Estimated by a model fitted to DFT

Crystal & Theory & Remark & Interface separation energy [J m-2] \\
\hline
Fe(110) [Im-3m]/LiNbO$_3$(11-20) [R3c] interface & surrogate r2SCAN+rVV10 & this method failed a lab check: work of separation & 2.1 \\
TaN(10-11) [P-62m]/YSi(010) [Cmcm] interface & surrogate r2SCAN+rVV10 & - & 2.24 \\
Pm-3m ScRh3(100) on Fm-3m LiCl(100) & surrogate r2SCAN+rVV10 & this method failed a lab check: work of separation & 0.7 \\
Pt(100) [Fm-3m]/InGaN$_2$(100) [Pmc2$_1$] [wurtzite (11-20)] interface & surrogate r2SCAN+rVV10 & this method failed a lab check: work of separation & 2.87 \\
Pt$_6$Si$_5$(001) [P2$_1$/m]/Dy(0001) [P6$_3$/mmc] interface & surrogate r2SCAN+rVV10 & - & 4.16 \\
TaSb$_2$(001) [C2/m]/AgCuS(100) [Cmcm] interface & surrogate r2SCAN+rVV10 & this method failed a lab check: work of separation & 1.93 \\
MoSi$_2$(110) [I4/mmm]/RuO$_2$(100) [P4$_2$/mnm] interface & surrogate r2SCAN+rVV10 & - & 2.88 \\
Im-3m V(110) on P41212 SiO2(100) & surrogate r2SCAN+rVV10 & this method failed a lab check: work of separation & 3.14 \\
Zr$_5$Te$_6$(11-20) [P-3m1]/NbSe$_3$(001) [P2$_1$/m] interface & surrogate r2SCAN+rVV10 & - & 1.11 \\
R-3c LaAlO3(10-14) on Fm-3m Cs2SnCl6(110) & surrogate r2SCAN+rVV10 & - & 0.26 \\
CoAsS(010) [Pca2$_1$]/Sr$_3$Sn$_2$O$_7$(100) [Cmcm] interface & surrogate r2SCAN+rVV10 & - & 0.66 \\
VB(010) [Cmcm]/Cu$_2$O(110) [Pn-3m] interface & surrogate r2SCAN+rVV10 & this method failed a lab check: work of separation & 3.78 \\
Ta(111) [Im-3m]/RbLuS$_2$(0001) [R-3m] interface & surrogate r2SCAN+rVV10 & this method failed a lab check: work of separation & 0.33 \\
HfTe$_3$(001) [P2$_1$/m]/Sb$_2$Se$_3$(100) [Pnma] interface & surrogate r2SCAN+rVV10 & this method failed a lab check: work of separation & 0.26 \\
LaBi(100) [Fm-3m]/SnO$_2$(110) [P4$_2$/mnm] interface & surrogate r2SCAN+rVV10 & this method failed a lab check: work of separation & 1.46 \\
FeSn(10-10) [P6/mmm]/Mo(110) [Im-3m] interface & surrogate r2SCAN+rVV10 & - & 3.12 \\